At the ML-hybrid DFT (HSE06) level, La₂ZrNiSe₅ in Imm2 shows a predicted bandgap energy of 0.08 eV.
At the ML-DFT (r2SCAN) level, the (110) face of tetragonal aluminium sulfide (from the bulk band edges) shows an ionisation energy of 6.36 eV.